Machine-learning estimates, not calculations

We ran estimated r²SCAN+rVV10 on the Rh (100) (Fm-3m)/Nb3Pt (111) (Pm-3n) interface and found that its work of separation is 5.43 J/m².

When the Rh (111) (Fm-3m)/TiO (001) (C2/m) interface is calculated with estimated r²SCAN+rVV10, the work of separation is 3.71 J/m².

We ran estimated r²SCAN+rVV10 on the Au (110) (Fm-3m)/Ti3Se4 (10-10) (P63/m) interface and found that its work of separation is 1.62 J/m².

We ran estimated r²SCAN+rVV10 on P21/c Pt5Se4(001) on I4/mmm WSi2(101) and found that its work of separation is 1.66 J/m².

We ran estimated r²SCAN+rVV10 on the Hf (10-11) (P63/mmc)/LaRhO3 (100) (Pnma) interface (remark: this method failed a lab check: work of separation) and found that its work of separation is 5.64 J/m².

We ran estimated r²SCAN+rVV10 on the WSi2 (001) (I4/mmm)/Sr2Sn (001) (Pnma) interface (remark: this method failed a lab check: work of separation) and found that its work of separation is 1.82 J/m².

When the ScPt (110) (Pm-3m)/NdAlO3 (10-14) (R-3c) interface is calculated with estimated r²SCAN+rVV10 (remark: this method failed a lab check: work of separation), the work of separation is 1.73 J/m².

When Fm-3m Pt(111) on Pm-3m TbZn(110) is calculated with estimated r²SCAN+rVV10, the work of separation is 4.53 J/m².